These calculated values have been blurred a little, so none is exact.

When B in place of Ge at the interface of GaAs on Ge(001) (0.78×10¹⁴ per cm²) is treated with approximate r2SCAN meta-GGA, the segregation energy from bulk Ge is about -0.12 eV.
Method: approximate r2SCAN meta-GGA; property: segregation energy from bulk Ge; structure: Li (interstitial) at the boundary between the Si0.5Ge0.5 layer and the underlying Ge(001) (0.78×10¹⁴ atoms/cm²) (remark: the alloy is an ordered stand-in); value: -0.07 eV.
Within the approximate HSE06 hybrid DFT approximation, the segregation energy from bulk Si for Bi_Si at the GaP/Si(001) heterointerface (1.69×10¹⁴ atoms/cm²) takes the value 0.0 eV.
The approximate r2SCAN meta-GGA value of the segregation energy from bulk Al0.25Ga0.75N for Si_Al or Si_Ga at the Al0.25Ga0.75N/GaN(0001) interface (0.95×10¹⁴ atoms/cm²) is about -0.01 eV.
The approximate HSE06 hybrid DFT result for the segregation energy from bulk Al0.25Ga0.75As of Si_Al or Si_Ga at the Al0.25Ga0.75As/GaAs(001) interface (1.56×10¹⁴ atoms/cm²) is about -0.01 eV.
Evaluating the segregation energy from bulk In0.5Ga0.5P for Ge_Ga or Ge_In at the In0.5Ga0.5P/GaAs(001) interface (1.56×10¹⁴ atoms/cm²) with approximate HSE06 hybrid DFT gives about 0.0 eV.
Next is interstitial Cl at the Ge/Si(111) interface (1.95×10¹⁴ atoms/cm²) (remark: another sort of site lies lower), where approximate r2SCAN meta-GGA puts the segregation energy from bulk Si at about -0.3 eV.
With the approximate r2SCAN meta-GGA functional, the segregation energy from bulk In0.5Al0.5P for N incorporated on the P sublattice at the In0.5Al0.5P-on-In0.5Ga0.5P(001) interface (0.78×10¹⁴ atoms/cm²) works out to 0.11 eV.
Approximate r2SCAN meta-GGA predicts the segregation energy from bulk Si0.25Ge0.75 for Cu as an interstitial at the interface of Ge on Si0.25Ge0.75(001) (0.79×10¹⁴ per cm²) (remark: another sort of site lies lower; the alloy is an ordered stand-in) to be 0.03 eV.
Result for Na_i at the Ge/Si0.25Ge0.75(001) heterointerface (1.59×10¹⁴ atoms/cm²) (remark: the alloy is an ordered stand-in), approximate r2SCAN meta-GGA level, segregation energy from bulk Si0.25Ge0.75: about 0.0 eV.
We report the approximate r2SCAN meta-GGA segregation energy from bulk Si for interstitial Cl at the Ge/Si(111) interface (1.95×10¹⁴ atoms/cm²) (remark: another sort of site lies lower) as -0.2 eV.
Our approximate r2SCAN meta-GGA estimate of the segregation energy from bulk Ge for Sn in place of Ge or Si at the interface of Ge on Si0.25Ge0.75(001) (1.59×10¹⁴ per cm²) (remark: the alloy is an ordered stand-in) is -0.04 eV.
The approximate HSE06 hybrid DFT functional places the segregation energy from bulk Si0.25Ge0.75 for B in place of Ge or Si at the interface of Ge on Si0.25Ge0.75(001) (1.59×10¹⁴ per cm²) (remark: the alloy is an ordered stand-in) at about -0.10 eV.
Our approximate r2SCAN meta-GGA estimate of the segregation energy from bulk Ge for S_Ge at the GaAs/Ge(001) heterointerface (1.55×10¹⁴ atoms/cm²) is about -0.62 eV.
